Machine-learning estimates, not calculations

Formula	Symmetry	Case	Functional	Result
α-SnO	P4/nmm	P on Sn's site next to interstitial H	ML-DFT-HSE06	binding energy (neutral defects, > 0 is attractive) 1.39 eV
c-In₂O₃	-	defect pair of In-site Zr and In-site P (Zr_In–P_In)	ML-DFT-HSE06	binding energy ((P_In–Zr_In)⁺ from P_In⁰ + Zr_In⁺, > 0 is attractive) 0.39 eV
GaN	-	defect pair of a Co interstitial and N-site Te (Coᵢ–Te_N)	ML-estimated DFT-HSE06	binding energy ((Te_N–Coᵢ)⁰ from Te_N⁺ + Coᵢ⁺ + 2 e⁻, > 0 is attractive) -0.24 eV
Si	-	defect pair of a substitutional Zn dopant and a substitutional Au dopant (Zn_Si–Au_Si)	surrogate DFT-HSE06	binding energy (neutral defects, > 0 is attractive) 1.68 eV
fluorite CaF₂	-	defect pair of a H interstitial and Ca-site Al (Hᵢ–Al_Ca)	estimated DFT-HSE06	binding energy (EF at the CBM, > 0 is attractive) 0.28 eV
4H-SiC	P63mc	C on Si's site next to Pd on C's site	ML-DFT-HSE06	binding energy ((C_Si–Pd_C)²⁻ from C_Si⁰ + Pd_C²⁻, > 0 is attractive) 1.91 eV
hexagonal BN	-	defect pair of a Cl interstitial and B-site Ga (Clᵢ–Ga_B)	estimated DFT-HSE06	binding energy (neutral defects, > 0 is attractive) 0.89 eV
monoclinic HfZrO₄	Pc, monoclinic	defect pair of O-site N and Hf-site Ge (N_O–Ge_Hf), ordered arrangement of the alloy atoms	ML-predicted DFT-HSE06	binding energy (neutral defects, > 0 is attractive) 0.65 eV